Surrogate-model predictions

| Crystal | Functional | Remark | Result |
|---|---|---|---|
| cubic VN(100)/tetragonal Ti₄O₅(101) interface | estimated r2SCAN+rVV10 | - | ideal work of separation (W_sep) 2.91 J m⁻² |
| bcc Nb(110)/monoclinic LuNbO₄(110) interface | estimated r2SCAN+rVV10 | this method failed a lab check: work of separation | ideal work of separation (W_sep) 1.58 J m⁻² |
| hcp Lu(101̄0)/tetragonal TaP(103) interface | estimated r2SCAN+rVV10 | - | ideal work of separation (W_sep) 3.58 J m⁻² |
| tetragonal MoSi₂(110)/antifluorite Na₂O(111) interface | estimated r2SCAN+rVV10 | this method failed a lab check: work of separation | ideal work of separation (W_sep) 0.59 J m⁻² |
| WC-type MoP(0001)/cubic InAs(100) interface | estimated r2SCAN+rVV10 | this method failed a lab check: work of separation | ideal work of separation (W_sep) 3.5 J m⁻² |
| hexagonal Mo₂GaC(0001)/anti-Ruddlesden-Popper Ca₄P₂O(101) interface | estimated r2SCAN+rVV10 | this method failed a lab check: work of separation | ideal work of separation (W_sep) 2.21 J m⁻² |
| tetragonal TaP(101)/rhombohedral LaCuO₂(011̄2) interface | estimated r2SCAN+rVV10 | this method failed a lab check: work of separation | ideal work of separation (W_sep) 1.58 J m⁻² |
| hexagonal Ni₃N(112̄1)/hexagonal LiPd(101̄1) interface | estimated r2SCAN+rVV10 | - | ideal work of separation (W_sep) 3.25 J m⁻² |
| hexagonal YCu₅(0001)/fcc Pt(111) interface | estimated r2SCAN+rVV10 | - | ideal work of separation (W_sep) 5.15 J m⁻² |
| orthorhombic Nb₂C(100)/fergusonite GdNbO₄(110) interface | estimated r2SCAN+rVV10 | this method failed a lab check: work of separation | ideal work of separation (W_sep) 2.03 J m⁻² |
| I4/mmm VNi3(001) on Pna21 CdP2(010) | estimated r2SCAN+rVV10 | this method failed a lab check: work of separation | ideal work of separation (W_sep) 2.73 J m⁻² |
| fcc Al(100)/cubic MgAl₂O₄(100) interface | estimated r2SCAN+rVV10 | this method failed a lab check: work of separation | ideal work of separation (W_sep) 1.85 J m⁻² |
| Fm-3m Pb(100) on P63mc CdBr2(0001) [4H polytype] | estimated r2SCAN+rVV10 | this method failed a lab check: work of separation | ideal work of separation (W_sep) 0.28 J m⁻² |
| MoSi2-type OsAl₂(001)/cubic Cs₂PtCl₆(100) interface | estimated r2SCAN+rVV10 | - | ideal work of separation (W_sep) 0.29 J m⁻² |
| tetragonal FePt(101)/orthorhombic GeSe(100) interface | estimated r2SCAN+rVV10 | this method failed a lab check: work of separation | ideal work of separation (W_sep) 1.39 J m⁻² |
| orthorhombic SrNbO₃(010)/Heusler Co₂FeSi(110) interface | estimated r2SCAN+rVV10 | - | ideal work of separation (W_sep) 2.6 J m⁻² |
| cubic YZn(100)/rock-salt NdTe(100) interface | estimated r2SCAN+rVV10 | - | ideal work of separation (W_sep) 1.45 J m⁻² |
| brookite-structured TiO₂(001) covered by Hf(0001) | estimated r2SCAN+rVV10 | this method failed a lab check: a work of adhesion's change between two substrates | separation work 2.9 J m⁻² |
| L12 HfIr₃(100)/monoclinic As₂S₃(010) interface | estimated r2SCAN+rVV10 | this method failed a lab check: work of separation | ideal work of separation (W_sep) 2.75 J m⁻² |
| Fd-3m ZrW2(100) on F-43m CdS(110) | estimated r2SCAN+rVV10 | this method failed a lab check: work of separation | ideal work of separation (W_sep) 2.58 J m⁻² |
| cubic ZrB₁₂(100)/β-W(100) interface | estimated r2SCAN+rVV10 | - | ideal work of separation (W_sep) 7.35 J m⁻² |
| Fm-3m CeO2(111) on R-3m Bi2Te2S(0001) | estimated r2SCAN+rVV10 | - | ideal work of separation (W_sep) 0.3 J m⁻² |
| I4/mcm Mo5Ge3(110) on Fddd TiSi2(111) | estimated r2SCAN+rVV10 | - | ideal work of separation (W_sep) 3.68 J m⁻² |
| hexagonal CdS(112̄0)/orthorhombic CaSO₄(010) interface | estimated r2SCAN+rVV10 | - | ideal work of separation (W_sep) 0.51 J m⁻² |